Estimated by a model fitted to DFT

monoclinic HfO2, Sr on Hf's site next to interstitial Co
functional: ML-estimated HSE06
energy gain upon Sr_Hf(-2) + Co_i(+2) → Sr_Hf–Co_i(0): 1.3 eV